These calculated values have been blurred a little, so none is exact

approximate DFT (r2SCAN) gives Cl diffusing interstitially in ordered In0.5Ga0.5As in No. 115 (ordered zinc-blende, q=-1) (remark: The lowest form's or the saddle's largest moves, in the smaller cell and then in HSE06, add up to over 0.8 Å, so HSE06's value is less sure) a migration barrier (within the (0 0 1) plane) of 0.67 eV. approximate DFT (r2SCAN) predicts that Na migration by the interstitial mechanism in GaSb in F-43m (zinc-blende, charge +1) has a migration barrier (in all three dimensions) of 0.75 eV. approximate hybrid DFT (HSE06) gives vacancy-mediated La diffusion on the Ga sublattice in GaP in No. 216 (zinc-blende, q=-3) (remark: The r2SCAN search in 216 sites also met a path whose top is at only about 2.2 eV) a migration barrier (in all three dimensions) of 2.58 eV. approximate DFT (r2SCAN) predicts that Al diffusing interstitially in SnO in No. 129 (tetragonal, q=+1) (remark: r2SCAN's barrier changed by +0.39 eV from the smaller supercell to the larger, so it may not be converged in the cell's size) has a migration barrier (within the (0 0 1) plane) of 2.21 eV. approximate DFT (r2SCAN) gives Br migration by the interstitial mechanism in GaN in P63mc (wurtzite, charge -1) a migration barrier (in all three dimensions) of 1.82 eV. approximate hybrid DFT (HSE06) predicts that vacancy-mediated Cu diffusion on the Mg sublattice in MgO in No. 225 (rock-salt, q=-2, unpaired electrons: 1) (remark: The lowest form has the vacancy as far from the guest as the definition allows, so they may repel, and be kept together only by the definition) has a migration barrier (in all three dimensions) of 1.85 eV. approximate DFT (r2SCAN) predicts that vacancy-mediated Ge diffusion on the Si sublattice in TiSi2 in No. 70 (C54) has a migration barrier (along [3 -1 0]) of 0.98 eV. approximate DFT (r2SCAN) predicts that vacancy-mediated Al diffusion on the Ta sublattice in TaC in No. 225 (rock-salt) (remark: The lowest form has the vacancy as far from the guest as the definition allows, so they may repel, and be kept together only by the definition) has a migration barrier (in all three dimensions) of 4.6 eV. approximate DFT (r2SCAN) gives vacancy-mediated Mg diffusion on the Ga sublattice in GaAs in No. 216 (zinc-blende, q=-4) (remark: The guest and the vacancy have formal charges of one sign, so they may repel, and be kept together only by the definition; In r2SCAN a form with the empty site further from the guest, or the host further rearranged, lies up to 0.2 eV below the lowest compact form; The r2SCAN search in 216 sites also met a path whose top is at only about 1.8 eV) a migration barrier (in all three dimensions) of 2.44 eV. approximate DFT (r2SCAN) predicts that Co diffusing interstitially in WSe2 in No. 194 (bulk 2H, q=0, unpaired electrons: 1) (remark: At the lowest form or the saddle a carrier is only weakly bound, and spreads over much of the supercell) has a migration barrier (within the (0 0 1) plane) of 0.81 eV. approximate DFT (r2SCAN) predicts that Fe diffusing interstitially in ZrO2 in No. 14 (monoclinic, q=+3, unpaired electrons: 3) (remark: If the spin changes on the way, to 5 unpaired electrons, the barrier in r2SCAN could be as low as 2.87 eV; If the spin changes on the way, to 5 unpaired electrons, the barrier in HSE06 could be as low as 2.59 eV) has a migration barrier (along [1 0 1]) of 2.87 eV. approximate hybrid DFT (HSE06) gives P migration by the interstitial mechanism in YOF in R-3m (rhombohedral, charge +5) (remark: r2SCAN's barrier changed by -0.77 eV from the smaller supercell to the larger, so it may not be converged in the cell's size; In r2SCAN another form that isn't compact lies up to 0.1 eV below the one that the barrier counts from; In r2SCAN the search met a form with two or more host atoms on other elements' sites, 4.0 eV under the path's top; The r2SCAN search in 96 sites also met a path whose top is at only about 1.8 eV; The lowest form's or the saddle's largest moves, in the smaller cell and then in HSE06, add up to over 0.8 Å, so HSE06's value is less sure) a migration barrier (within the (0 0 1) plane) of 2.04 eV. approximate DFT (r2SCAN) gives As diffusing interstitially in BN in No. 194 (hexagonal, q=-1) a migration barrier (within the (0 0 1) plane) of 0.27 eV. approximate DFT (r2SCAN) predicts that Cu diffusing interstitially in Ga2O3 in No. 12 (β-phase, q=+1) has a migration barrier (along [0 1 0]) of 0.14 eV. approximate hybrid DFT (HSE06) gives Ag diffusing interstitially in TiO2 in No. 136 (rutile, q=+2, unpaired electrons: 1) (remark: The test that the top is a first-order saddle didn't settle) a migration barrier (along [0 0 1]) of 0.61 eV. approximate DFT (r2SCAN) predicts that Re migration by the vacancy mechanism in Ta in Im-3m (bcc, on Ta's site, paired with a vacancy of Ta) has a migration barrier (in all three dimensions) of 2.26 eV. approximate DFT (r2SCAN) predicts that vacancy-mediated Nb diffusion on the Ni sublattice in NiSi in No. 62 (orthorhombic) has a migration barrier (along [0 1 0]) of 1.57 eV. approximate hybrid DFT (HSE06) gives Cu migration by the vacancy mechanism in ZnTe in F-43m (zinc-blende, on Zn's site, paired with a vacancy of Zn, charge -2, unpaired electrons: 1) (remark: At the lowest form or the saddle a carrier is only weakly bound, and spreads over much of the supercell) a migration barrier (in all three dimensions) of 0.76 eV. approximate DFT (r2SCAN) predicts that Ti diffusing interstitially in ZnSe in No. 216 (zinc-blende, q=+2, unpaired electrons: 2) (remark: The search reached its limit of time before it had tried every likely hop, so a lower path is likelier than usual) has a migration barrier (in all three dimensions) of 1.02 eV. approximate DFT (r2SCAN) gives vacancy-mediated Zr diffusion on the Rh sublattice in Rh in No. 225 (fcc) a migration barrier (in all three dimensions) of 1.66 eV. approximate hybrid DFT (HSE06) predicts that C diffusing interstitially in InP in No. 216 (zinc-blende, q=0, unpaired electrons: 2) (remark: If the spin changes on the way, to 0 unpaired electrons, the barrier in r2SCAN could be as low as 1.05 eV; If the spin changes on the way, to 0 unpaired electrons, the barrier in HSE06 could be as low as 1.12 eV) has a migration barrier (in all three dimensions) of 1.39 eV. approximate DFT (r2SCAN) predicts that vacancy-mediated Ga diffusion on the In sublattice in In2O3 in No. 206 (bixbyite, q=-3) has a migration barrier (in all three dimensions) of 1.98 eV. approximate DFT (r2SCAN) gives Zr diffusing interstitially in AlN in No. 186 (wurtzite, q=+2) a migration barrier (within the (0 0 1) plane) of 2.48 eV. approximate DFT (r2SCAN) gives vacancy-mediated In diffusion on the Ru sublattice in Ru in No. 194 (hcp) a migration barrier (in all three dimensions) of 2.6 eV.